| crystal | space group | method | result |
|---|---|---|---|
| BaAl$_2$Se$_4$ (barium aluminum selenide) | I422 | ML-r2SCAN+rVV10 shifted to the HSE06 gap | onset of direct absorption at 1 per μm 4.32 eV |
| Mo3SeCl7 | P3m1 | ML-r2SCAN+U+rVV10 | predicted least direct gap 2.77 eV |
| sodium hexafluorohafnate(IV) | C2/c | ML-DFT (r2SCAN) | predicted least direct gap with spin-orbit coupling 7.40 eV |
| Fr$_2$Cs$_2$BiCl$_2$F$_7$ | Fm$\bar{3}$m | ML-DFT (r2SCAN) | r2SCAN gap without the coupling 2.80 eV |
| Ba3GaAlSi2 | Imm2 | ML-DFT (r2SCAN) | Young's modulus 59 GPa |
| CrO2(SiO3) | C2/c | ML-DFT (r2SCAN) | r2SCAN gap without the coupling 1.61 eV |
| P63/mmc MoTe2(0001) on Pmn21 Ag3AsS4(010) | - | ML-r2SCAN+rVV10 with HSE06 band edges | conduction offset (film less substrate) 0.41 eV |
| CaSrTiO$_4$ (calcium strontium titanium oxide) | I4mm | ML-DFT (r2SCAN) | elastic constant (C12) 65 GPa |